Learned estimates of DFT results:

Task: estimate the ML-r2SCAN meta-GGA result for MgNi2 (space group I41/a).
Answer: modulus of elasticity in shear 59 GPa

Task: estimate the ML-r2SCAN+rVV10 result for the (211) facet of Rh-Pt-Al-Sn compound Rh$_4$PtAl$_2$Sn (space group P4/mmm, No. 123).
Answer: surface energy γ 2.25 J m⁻²

Q: What does ML-r2SCAN+rVV10 give for amorphous Ag$_{19}$Se$_{35}$S$_{46}$ (at.%) (remark: a learned potential made the glass)?
A: The elastic modulus is 22.8 GPa.

Task: estimate the ML-r2SCAN meta-GGA result for Na15Sc2Se3 (space group R-3m).
Answer: estimated band gap 0.00 eV

Q: What does ML-r2SCAN meta-GGA give for crystalline Ti3Zn on amorphous ZrO2 with 7 O/nm² between them (remark: a learned potential made the glass; this method failed a lab check)?
A: The effective workfunction Φ$_{eff}$ is 3.66 eV.

Q: What does ML-r2SCAN meta-GGA give for the nickel aluminum arsenide Ni$_8$AlAs$_2$ (space group Immm, No. 71)?
A: The estimated band gap is 0.00 eV.

Q: What does ML-r2SCAN meta-GGA give for the zinc indium rhodium oxide ZnInRhO$_4$ (space group Imma, No. 74)?
A: The optical dielectric constant is 5.35.

Q: What does ML-r2SCAN with HSE06 band edges give for Se on Sr's site in Sr3Mg2Zn4Se9 (space group P-1) (remark: further charges may be stable)?
A: The (0/-) acceptor level above the valence band is 1.51 eV.

Task: estimate the ML-HSE06 hybrid DFT result for strontium lanthanum plutonium nitride (Sr3La2PuN6) (space group C2/m).
Answer: estimated band gap 1.42 eV

Q: What does ML-r2SCAN meta-GGA give for the Ti-Ni-Al compound TiNi$_9$Al$_2$ (space group P4/mmm, No. 123)?
A: The modulus of elasticity in shear is 104 GPa.

Q: What does ML-HSE06 hybrid DFT give for (AsH4)2MoO4 (space group C2/m)?
A: The estimated band gap is 3.84 eV.

Task: estimate the ML-r2SCAN with HSE06 band edges result for the Al$_\text{As}$ defect in magnesium arsenide MgAs$_2$ (space group I4$_1$22, No. 98) (in the growth that favours it most) (remark: further charges may be stable).
Answer: formation energy ΔE$_f$ with the Fermi level at the center of the bandgap 2.59 eV

Q: What does ML-r2SCAN meta-GGA give for CaLaBr5 (space group Cmcm)?
A: The electronic part of the relative permittivity at the r²SCAN level is 3.82.

Q: What does ML-r2SCAN meta-GGA give for largely disordered IrMg on top of a-HfO$_2$, with 7 interfacial O atoms per nm² (remark: a learned potential made the glass)?
A: The rigid work of separation is 4.06 J m⁻².

Task: estimate the ML-r2SCAN and r2SCAN+rVV10 result for the sodium palladium fluoride Na$_2$PdF$_5$ (space group P-1, No. 2).
Answer: total (electronic + ionic) dielectric constant 5.40

Q: What does ML-r2SCAN meta-GGA give for a Ti$_4$C$_2$SbAs(0001) slab (space group P-6m2, No. 187)?
A: The H adsorption energy (r2SCAN) is -1.16 eV.

Task: estimate the ML-r2SCAN meta-GGA result for the Cu-Ag-Ga compound Cu$_2$AgGa (space group P4/mbm, No. 127).
Answer: formation energy 0.00 eV per atom

Task: estimate the ML-HSE06 hybrid DFT result for interstitial Si in Sr5Si2N6 (space group P212121) (remark: further charges may be stable).
Answer: (+/0) donor level above the valence band 2.00 eV

Q: What does ML-r2SCAN meta-GGA give for a Sn$_4$GeS$_4$Se(11-20) slab (space group R3m, No. 160)?
A: The surface energy γ is 0.25 J m⁻².

Q: What does an ML model of a learned potential give for amorphous (TiO$_2$)$_{0.514}$(MgO)$_{0.257}$(Ta$_2$O$_5$)$_{0.117}$(SiO$_2$)$_{0.112}$?
A: The ρ$_{mass}$ is 4.76 g cm⁻³.

Task: estimate the ML-r2SCAN+U and HSE06 result for AgFeO$_2$ (silver iron oxide) (space group R-3m, No. 166).
Answer: optical dielectric constant 6.30

Task: estimate the ML-r2SCAN+rVV10 result for Ba$_4$BiTe$_2$Se$_2$N$_3$ (space group P2/m, No. 10) (remark: without LO-TO splitting).
Answer: maximum zone-center phonon frequency (no LO-TO splitting) 1429 cm⁻¹

Q: What does ML-r2SCAN+rVV10 give for magnesium diboride (10-11) [P6/mmm]/yttrium monoselenide (100) [Fm-3m] (remark: this method failed a lab check)?
A: The work per unit area to separate the interface into two free surfaces is 1.36 J m⁻².

Task: estimate the ML-r2SCAN meta-GGA result for the V$_\text{O}^{×}$ defect in InSbO$_4$ (indium antimonate) (space group P2/c, No. 13) (O-rich).
Answer: defect formation enthalpy ΔH$_f$ 3.63 eV